Approximate values from a learned model for known or invented materials.

* Al3Sc(111) coating on ThO2(110): ML-r2SCAN+rVV10 (remark: this method failed a lab check) work of separation 1.14 J/m2
* calcium yttrium tin oxide Ca2YSnO in P4/mmm: ML-DFT-r2SCAN incompressibility 68 GPa
* CdGeN2 in I-42d, interstitial H: ML-r2SCAN with HSE06 band edges (remark: further charges may be stable) (0/+1) thermodynamic transition level above the valence band edge 2.01 eV
* FeSn on top of H-terminated diamond(110): ML-DFT-r2SCAN specific interface energy γi 0.45 J/m2
* amorphous B15C13Co63Nb9: ML-DFT-r2SCAN (remark: a learned potential made the glass; the modulus is about 15% above a fully relaxed glass's) Young's modulus 189 GPa
* GeOSe in C2: ML-evGW0 predicted band gap Eg 3.72 eV
* As2HO7Tl in P21/c, (001) face: ML-r2SCAN+rVV10 ionisation energy 8.29 eV
* AgMgO4P in Cmmm: ML-DFT-HSE06 predicted band gap Eg 3.61 eV
* cubic AlSb(110) grown on tetragonal Bi2MgO6(110): ML-r2SCAN+rVV10 (remark: this method failed a lab check) work of separation 4.20 J/m2
* C3H6AgClN4 in Pnma, (101) face: ML-r2SCAN+rVV10 γ_surf 0.22 J/m2
* sodium calcium iodide NaCaI3 in Fddd, (013) face, from the bulk band edges: ML-DFT-HSE06 ionisation energy 6.94 eV
* MgTe0.4375S0.5625–Hg0.3125Mg0.6875S0.875Te0.125 heterointerface, (001) orientation, at the in-plane lattice constant of ZnTe: ML-HSE06 + spin-orbit coupling (remark: this method failed a lab check) conduction-band offset (Hg0.3125Mg0.6875S0.875Te0.125 minus MgS0.5625Te0.4375) -1.20 eV